Machine-learning estimates, not calculations

Task: estimate the ML-hybrid DFT (HSE06) result for the gallium-beryllium pair (GaLa–BeLa) in rhombohedral perovskite LaAlO3.
Answer: binding energy of the complex (Fermi energy at the conduction band edge, energy released on pairing) 0.05 eV

Q: What does ML-estimated hybrid DFT (HSE06) give for the barium-boron pair (BaZr–BZr) in ZrSiO4 [I41/amd]?
A: The binding energy of the complex (neutral defects, energy released on pairing) is 1.9 eV.

Q: What does ML-predicted hybrid DFT (HSE06) give for the tungsten-hafnium pair (WGa–HfGa) in β-Ga2O3 [C2/m]?
A: The binding energy of the complex (neutral defects, energy released on pairing) is 0.07 eV.

Task: estimate the ML-predicted hybrid DFT (HSE06) result for O on C's site next to interstitial Be in C [Fd-3m].
Answer: binding energy of the complex (Fermi energy at the valence band edge, energy released on pairing) 0.39 eV

Q: What does surrogate hybrid DFT (HSE06) give for the selenium-chlorine pair (SeN–ClN) in wurtzite AlN [P63mc]?
A: The binding energy of the complex (neutral defects, energy released on pairing) is 0.42 eV.

Q: What does estimated hybrid DFT (HSE06) give for the selenium-carbon pair (SeO–CHf) in monoclinic HfO2 [P21/c]?
A: The binding energy of the complex (C_{Hf}^2+ + Se_{O}^6+ -> (C_{Hf}–Se_{O})^8+, energy released on pairing) is 3.11 eV.

Task: estimate the estimated hybrid DFT (HSE06) result for Ge on Si's site next to Sn on Si's site in 4H-SiC [P63mc].
Answer: binding energy of the complex (neutral defects, energy released on pairing) -0.08 eV

Q: What does surrogate hybrid DFT (HSE06) give for the copper-tellurium pair (Cu_{i}–Te_{N}) in α-GaN?
A: The binding energy of the complex (Te_{N}^1+ + Cu_{i}^1- -> (Te_{N}–Cu_{i})^0, energy released on pairing) is 1.03 eV.